Estimates, from a fitted model

Table. ML-estimated average atomic volume [Å^3].
Eu0.92Co0.08VO4 | 13.68
VH₆SbO₂ | 11.39
P4/mbm Sc2Pd2Ga | 17.65
GdSiPt | 19.09
P4/nmm NaBaSF | 22.4
Li2TiGeS4 | 17.79
O₇Ru₂Tm₁.₉₅Yb₀.₀₅ | 11.65
Mn₀.₂₅Co₀.₇₅Sb₂O₄ | 15.41